Ag(001)/Sc-terminated aluminium diboride-type ScB2(11−21) by ML-r²SCAN+rVV10 (remark: this method failed a lab check) => interfacial work of separation 1.9 J m-2
Cr(110)/Mo-terminated A15-type Mo3Si(110) by ML-r²SCAN+rVV10 (remark: this method failed a lab check) => interfacial work of separation 4.3 J m-2